compound	space group	system	theory	remark	result
crystalline PtRu/HfO2 gate stack, with 4.5 interfacial O atoms per nm²	-	-	ML-r2SCAN meta-GGA	a learned potential made the glass	work per unit area to separate the interface without relaxation 1.90 J/m²
β-Al0.25In0.25Ga1.5O3/β-AlGaO3 on β-Al1.5In0.25Ga0.25O3(001)	-	-	an ML model of a dielectric-dependent hybrid + spin-orbit coupling	this method failed a lab check	valence band offset of β-Al0.25In0.25Ga1.5O3 with respect to β-AlGaO3 0.17 eV
TiPd3Sn	Cmcm	-	ML-r2SCAN meta-GGA	-	ΔEf -0.60 eV/atom
Nb3Mo2O12	Pbcn	-	ML-r2SCAN meta-GGA	-	plasma frequency ωp 1.50 eV
CaHf2O2N2	R-3m	(0001) surface, from the bulk band edges	ML-HSE06 hybrid DFT	-	E_vac − E_VBM 5.60 eV
Ta with Tl in solid solution (550 K)	-	-	ML-r2SCAN meta-GGA	-	ΔG_seg at grain boundaries -0.53 eV
cubic SrTl(111) on a tetragonal SnO2(101) substrate	-	-	ML-r2SCAN+rVV10	this method failed a lab check	work of separation 2.23 J/m²
a-Si29.6Sc2.7Y1.7O65.9	-	-	ML-r2SCAN meta-GGA	a learned potential made the glass	predicted bandgap energy with band tails included 4.81 eV
crystalline Nb3Hf/ZrO2 gate stack, with 4.5 interfacial O atoms per nm²	-	-	ML-r2SCAN meta-GGA	a learned potential made the glass	work per unit area to separate the interface without relaxation 3.21 J/m²
a-Hf17.6Al9Y5.6Ba5.3O62.5	-	-	ML-r2SCAN with HSE06's shift	a learned potential made the glass; this method failed a lab check	predicted optical band gap Eg from the Tauc plot 5.60 eV
Sc2VSi2	P4/mbm	-	ML-r2SCAN meta-GGA	-	predicted E_gap 0.00 eV
Sr3Mn4Cu12Pt4Rh3	C2/m	(131) surface	ML-r2SCAN meta-GGA	-	work function φ 3.85 eV
Na3Sc(BO3)2	P-1	-	ML-r2SCAN0	-	high-frequency dielectric constant 2.56
SiC	Pa-3	vacancy-mediated Si self-diffusion, ion charge: 2, path: the easiest	ML-r2SCAN on a learned potential's paths	-	diffusion barrier 1.30 eV
Y3Sc4Se8	C2/m	-	ML-r2SCAN meta-GGA	-	shear modulus 46.3 GPa
TiCu2Al on an AlN(10-10) substrate	-	-	ML-r2SCAN meta-GGA	-	interfacial energy 2.05 J/m²
Sr2ZrNiPd6	R-3m	-	ML-r2SCAN meta-GGA	-	plasma frequency ωp 2.25 eV
Nd(SeO3)Cl	Pnma	(100) surface	ML-RPBE	-	ΔE_C (RPBE) 4.80 eV
U2Ir3Al	P6_3/mmc	-	ML-r2SCAN meta-GGA	-	bulk modulus B0 194 GPa
Mg(0001) on TiO2-ended SrTiO3(001) (cubic perovskite structure)	-	-	ML-r2SCAN+rVV10 with HSE06 band edges	-	ΦBn -0.05 eV
rhombohedral Ga2O3(01-12) with a rhombohedral LaAlO3(10-14) overlayer, lattice match 2	-	-	ML-r2SCAN+rVV10 with HSE06 band edges	-	valence band offset of LaAlO3 with respect to Ga2O3 0.15 eV
R3m InSe(0001) on I-42d CuInSe2(103)	-	-	ML-r2SCAN+rVV10 with HSE06 band edges	-	valence band offset of InSe with respect to CuInSe2 -0.21 eV
NbRh4Be3	P4/mmm	-	ML-r2SCAN meta-GGA	-	shear modulus 106 GPa
Al0.5625Ga0.4375As0.4375Sb0.5625/InxAl1−xAs (x = 0.25) interface, (110) orientation, at the in-plane lattice constant of GaSb	-	-	ML-HSE06 + spin-orbit coupling	this method failed a lab check	conduction band offset of In0.25Al0.75As with respect to Al0.5625Ga0.4375As0.4375Sb0.5625 -0.27 eV